Estimates for ideal, clean interfaces

compound	theory	work of separation [J/m²]
Fm-3m KF(100) on P-3m1 CaO2H2(0001)	ML-r2SCAN+rVV10	0.4